Estimated by a model fitted to DFT

GaN, Ti<sub>Ga</sub>–F<sub>i</sub>
functional: estimated HSE06
remark: shallow levels aren't counted
transition level ε(0/+) measured down from the CBM: 2.95 eV

2H-WS2 (space group P63/mmc), Al on W's site next to Mo on W's site
functional: surrogate HSE06
remark: shallow levels aren't counted
transition level ε(3-/2-) measured down from the CBM: 0.48 eV

tetragonal SrTiO<sub>3</sub> (space group I4/mcm), defect pair of a Li-on-Ti substitution and a vanadium interstitial defect
functional: estimated HSE06
remark: shallow levels aren't counted
transition level ε(2-/-) measured down from the CBM: 0.43 eV

4H-SiC, Ge<sub>C</sub>–Cr<sub>i</sub>
functional: ML-HSE06
remark: shallow levels aren't counted
transition level ε(0/+) measured down from the CBM: 0.68 eV